Estimated by a model fitted to DFT

[ML-estimated r2SCAN+rVV10] Cmc21 Sr2Nb2O7(010) on Pnma CuSbS2(001): work of separation = 0.34 J/m²
[ML-estimated r2SCAN+rVV10] NbGa₃(101) covered by Ta₂Se(001): work of separation = 0.72 J/m²